1. CuIrO2 (P2/m), (30-1) surface: ML-DFT (r2SCAN) work function 5.31 eV
2. MgSc₂VO₆ (P31m): ML-r2SCAN+U modulus of elasticity in shear 72 GPa
3. Mg2HgZnTe4 (I-42m): ML-r2SCAN+rVV10 estimated E_gap 1.53 eV
4. Ce2AgO2Te2 (P-4m2): ML-hybrid DFT (HSE06) estimated E_gap 0.03 eV
5. SrZn₂WN₄ (I4̄2m), N vacancy: ML-hybrid DFT (HSE06) (remark: further charges may be stable) (0/+) level relative to the valence band maximum 2.20 eV
6. Zn(0001) on SnO2(101) (rutile structure): ML-r2SCAN+rVV10 (remark: this method failed a lab check) work of interfacial separation per unit area 1.15 J/m^2
7. a-SiO₂/a-HfO₂ heterostructure with a ternary oxide interlayer of 75 cation% Gd and 25 cation% Ag: ML-DFT (r2SCAN) (remark: a learned potential made the glass; this method failed a lab check; the HfO2 is largely crystalline) ΔVth -0.717 V
8. bilayer of SnBi₂Se₄: ML-r2SCAN+rVV10 (remark: this method failed a lab check) separation work 0.297 J/m^2